formula & method & remark & Φ_Bn [eV] \\
\hline
ErSb on AlSb(001) & ML-r2SCAN with HSE06 band edges & this method failed a lab check; 4f levels left out & 1.0 \\
TaIr3 contact on SiGe (110) & ML-r2SCAN with HSE06 band edges & this method failed a lab check & 0.7 \\
Zr2Ga on AlGaAs2(110) & ML-r2SCAN with HSE06 band edges & this method failed a lab check & 0.7 \\
NbRh contact on InGaP2 (001) & ML-r2SCAN with HSE06 band edges & this method failed a lab check & 0.8 \\
MgRh contact on α-Ga2O3 (0001) & ML-r2SCAN with HSE06 band edges & this method failed a lab check & 0.4 \\
HfIr3 contact on ZnTe (110) & ML-r2SCAN with HSE06 band edges & this method failed a lab check & 1.0 \\
ZrIr2 contact on N-terminated diamond (100) & ML-r2SCAN with HSE06 band edges & this method failed a lab check & 3.4 \\
Hf3Rh5 contact on CdSe (000-1) & ML-r2SCAN with HSE06 band edges & this method failed a lab check & 0.1 \\